These calculated values have been blurred a little, so none is exact

approximate HSE gives Si on Ga's site next to a vacancy of Ga in wurtzite GaN (P63mc) a binding energy of the complex for Si_Ga^{•} + V_Ga′ -> (Si_Ga–V_Ga)^{×} (positive if bound) of 1.03 eV.